Rough figures, taken from calculations and perturbed at random

According to approximate HSE06, F on O's site next to interstitial H in ZrSiO4 in I41/amd has an Eb (> 0 is attractive) for F_O⁺ + H_i⁺ → (F_O-H_i)²⁺ of -0.45 eV.
According to approximate HSE06, a complex of substitutional beryllium on the silicon site and substitutional vanadium on the silicon site in 4H-CSi in P6_3mc has an Eb (> 0 is attractive) for neutral pair from neutral constituents of 1.63 eV.
According to approximate HSE06, a complex of substitutional carbon on the arsenic site and substitutional carbon on the arsenic site in zinc blende AsGa in F-43m has an Eb (> 0 is attractive) for C_As⁻ + C_As⁻ → (C_As-C_As)²⁻ of -0.36 eV.
At the approximate HSE06 level, a complex of substitutional chlorine on the selenium site and interstitial hydrogen in 2H-Se2W shows an Eb (> 0 is attractive) for Cl_Se⁺ + H_i⁺ → (Cl_Se-H_i)²⁺ of -0.91 eV.
According to approximate HSE06, Ga on Al's site next to Ga on Al's site in α-Al2O3 in R-3c has an Eb (> 0 is attractive) for Ga_Al⁰ + Ga_Al⁰ → (Ga_Al-Ga_Al)⁰ of -0.26 eV.
According to approximate HSE06, a complex of substitutional zinc on the tin site and substitutional zinc on the tin site in rutile O2Sn (remark: Zn_Sn–Zn_Sn(-4) may not be converged) has an Eb (> 0 is attractive) for Zn_Sn²⁻ + Zn_Sn²⁻ → (Zn_Sn-Zn_Sn)⁴⁻ of -1.63 eV.
According to approximate HSE06, a complex of substitutional germanium on the lanthanum site and substitutional nitrogen on the oxygen site in hexagonal La2O3 (remark: some electrons of Ge_La–N_O(-4) may be the host's own) has an Eb (> 0 is attractive) for Fermi energy at the conduction band edge of 0.52 eV.
According to approximate HSE06, a complex of substitutional niobium on the zirconium site and a native oxygen interstitial in baddeleyite (O2Zr) has an Eb (> 0 is attractive) for neutral pair from neutral constituents of 1.23 eV.
At the approximate HSE06 level, Si on Ge's site next to interstitial O in diamond-cubic Ge in Fd-3m shows an Eb (> 0 is attractive) for Si_Ge⁰ + O_i⁰ → (Si_Ge-O_i)⁰ of 0.76 eV.
At the approximate HSE06 level, Be on Ga's site next to interstitial Li in beta-Ga2O3 in C2/m shows an Eb (> 0 is attractive) for Be_Ga⁻ + Li_i⁺ → (Be_Ga-Li_i)⁰ of 1.03 eV.
At the approximate HSE06 level, Al on Ti's site next to interstitial H in rutile TiO2 in P42/mnm (remark: sensitive to the host's soft mode) shows an Eb (> 0 is attractive) for Al_Ti⁻ + H_i⁰ → (Al_Ti-H_i)⁻ of -0.25 eV.
At the approximate HSE06 level, a complex of a substitutional germanium impurity and a substitutional phosphorus impurity in diamond (C) shows an Eb (> 0 is attractive) for Ge_C⁰ + P_C⁺ → (Ge_C-P_C)⁺ of -2.05 eV.
At the approximate HSE06 level, a complex of substitutional cadmium on the gallium site and substitutional phosphorus on the nitrogen site in wurtzite GaN (remark: Cd_Ga–P_N can rearrange into a lower defect) shows an Eb (> 0 is attractive) for neutral pair from neutral constituents of 0.5 eV.
At the approximate HSE06 level, Ga on Si's site next to Sb on Si's site in zinc-blende SiGe in F-43m (an ordered alloy) shows an Eb (> 0 is attractive) for Fermi energy at the valence band edge of 0.36 eV.
According to approximate HSE06, F on O's site next to W on In's site in InGaZnO4 in P2/m (an ordered alloy) has an Eb (> 0 is attractive) for neutral pair from neutral constituents of -0.12 eV.
According to approximate HSE06, a complex of substitutional magnesium on the hafnium site and substitutional strontium on the hafnium site in monoclinic HfO2 in P2_1/c (remark: the host may rearrange around Mg_Hf–Sr_Hf(-2)) has an Eb (> 0 is attractive) for Mg_Hf⁰ + Sr_Hf²⁻ → (Mg_Hf-Sr_Hf)²⁻ of 1.32 eV.
According to approximate HSE06, a complex of substitutional silicon on the indium site and interstitial hydrogen in c-In2O3 has an Eb (> 0 is attractive) for Fermi level at the host's own trapped hole's level of 0.25 eV.
At the approximate HSE06 level, a complex of substitutional silicon on the yttrium site and an yttrium-site vacancy in C-type O3Y2 (remark: the host may rearrange around Si_Y–v_Y(0)) shows an Eb (> 0 is attractive) for neutral pair from neutral constituents of 4.99 eV.
At the approximate HSE06 level, a complex of substitutional magnesium on the boron site and substitutional silicon on the boron site in h-BN shows an Eb (> 0 is attractive) for Mg_B⁺ + Si_B⁺ → (Mg_B-Si_B)²⁺ of -0.08 eV.
At the approximate HSE06 level, a complex of substitutional sulfur on the oxygen site and a zinc-site vacancy in wurtzite OZn in P6_3mc (remark: S_O–v_Zn can rearrange into a lower defect) shows an Eb (> 0 is attractive) for Fermi energy at mid-gap of 1.09 eV.
According to approximate HSE06, a complex of substitutional carbon on the nitrogen site and substitutional phosphorus on the silicon site in β-N4Si3 (remark: some electrons of C_N–P_Si(-4) may be the host's own; C_N–P_Si(-4) may not be converged; some electrons of P_Si(-3) may be the host's own) has an Eb (> 0 is attractive) for Fermi energy at the conduction band edge of -1.01 eV.
At the approximate HSE06 level, P on In's site next to Sn on In's site in zinc-blende InP in F-43m shows an Eb (> 0 is attractive) for P_In²⁺ + Sn_In⁺ → (P_In-Sn_In)³⁺ of -0.59 eV.
According to approximate HSE06, a complex of substitutional aluminum on the silicon site and substitutional fluorine on the oxygen site in sinoite (N2OSi2) has an Eb (> 0 is attractive) for Al_Si⁻ + F_O⁺ → (Al_Si-F_O)⁰ of 1.66 eV.
According to approximate HSE06, a complex of substitutional strontium on the hafnium site and substitutional tantalum on the hafnium site in HfO4Zr in Pc (ordered alloy structure) has an Eb (> 0 is attractive) for Sr_Hf²⁻ + Ta_Hf⁻ → (Sr_Hf-Ta_Hf)³⁻ of 0.29 eV.
According to approximate HSE06, a complex of substitutional magnesium on the scandium site and interstitial hydrogen in bixbyite O3Sc2 has an Eb (> 0 is attractive) for neutral pair from neutral constituents of 5.22 eV.
At the approximate HSE06 level, a complex of substitutional fluorine on the oxygen site and interstitial hydrogen in α-quartz O2Si shows an Eb (> 0 is attractive) for F_O⁺ + H_i⁺ → (F_O-H_i)²⁺ of -0.61 eV.
At the approximate HSE06 level, a complex of substitutional lanthanum on the calcium site and substitutional lanthanum on the calcium site in CaF2 in Fm-3m shows an Eb (> 0 is attractive) for La_Ca⁰ + La_Ca⁰ → (La_Ca-La_Ca)⁰ of 1.35 eV.
At the approximate HSE06 level, a complex of substitutional nitrogen on the oxygen site and an oxygen-site vacancy in zircon-type HfO4Si shows an Eb (> 0 is attractive) for N_O⁻ + V_O²⁺ → (N_O-V_O)⁺ of 1.33 eV.
According to approximate HSE06, a complex of a substitutional nitrogen impurity and a substitutional antimony impurity in diamond cubic Si has an Eb (> 0 is attractive) for Fermi energy at the conduction band edge of 1.23 eV.